Machine-learning estimates, not calculations

{"formula": "ZrIr3(100) (Pm-3m) deposited on Ba2ZrS4(001) (I4/mmm)", "xc": "ML-r²SCAN+rVV10", "remark": "this method failed a lab check: work of separation", "work of separation (WoS) [J/m2]": 1.87}
{"formula": "Co2Si(101) (Pnma) deposited on RbSmO2(10-11) (R-3m)", "xc": "ML-r²SCAN+rVV10", "remark": "this method failed a lab check: work of separation", "work of separation (WoS) [J/m2]": 0.98}